These calculated values have been blurred a little, so none is exact

We ran approximate HSE on the calcium–tungsten complex (Ca_Hf–W_Hf) in monoclinic hafnium oxide (space group P2_1/c) and found that its transition level above valence band (0/-1) is 3.27 eV.